Estimates from a network trained on simulations for materials that may not exist

Crystal	Symmetry	Case	Theory	Remark	Result
Rb4BiF	Cmcm	-	ML-r²SCAN+rVV10	-	formation energy from the elements -1.26 eV/atom
Ca2DyRuO6	C2/m	Ru vacancy diffusion, ion charge: 3, path: the easiest	ML-HSE06 on a learned potential's paths	-	migration energy 2.80 eV
melt-quenched amorphous Y0.46Al0.28Li0.26O1.24	-	-	ML-r²SCAN+rVV10	a learned potential made the glass	Young's modulus E 106 GPa
enargite-type Cu3PSe4(110) covered by pyroxene-type BiGaO3(010)	-	-	ML-r²SCAN+rVV10 with HSE06 band edges	-	valence band offset Ev(BiGaO3) − Ev(Cu3PSe4) -1.11 eV